Estimates, from a fitted model

For each compound: ML-estimated thermal conductivity k [W m⁻¹ K⁻¹]; ML-estimated Debye temperature [K]; ML-estimated atomic volume [Å³]
Mg₂P₂Sr [P3̄m1] 6.8, 420, 23
BaCo₄Sb₁₂ 3.0, 290, 23
RbAg9O5 1.0, 160, 17.9
Er₄Ge₃S₁₂ 1.6, 270, 23
chalcopyrite BeSiP₂ 61, 660, 16.5
K₃Bi₂Br₉ 0.33, 130, 36
YNb3S6 [P6322] 4.7, 390, 19.4
ordered Cd₀.₅Hg₀.₅Te [Pnma] 1.0, 140, 34
Re₃HSe₄ 3.0, 170, 19.8
TmNiAs 5.4, 320, 17.4
CeY₃Se₆ 1.1, 250, 26
GaHS₂ 5.9, 310, 18.8
YTi₂HO₆ 2.5, 560, 10.8
CoTi₂Te₅ [Cmcm] 1.6, 200, 24
Ni₆Se₅S₁₆ 3.5, 290, 19.1
K3Mg3MoF15 2.1, 370, 14.2
NiAgS₂ 5.8, 230, 16.9
TiCoSb₀.₈₇Sn₀.₁₃ 13, 410, 16.9
Zr₀.₄Ti₀.₆CoSb 13, 400, 17.6
ScCoAs 3.9, 380, 15.2
KLu₀.₉₉Er₀.₀₁W₂O₈ [C2/c] 3.0, 300, 12.8
K₅FeO₄ 2.0, 290, 19.4
KAgS 1.1, 220, 24
Mo₀.₉₉La₀.₀₁S₂ [P6₃/mmc] 71, 310, 17.7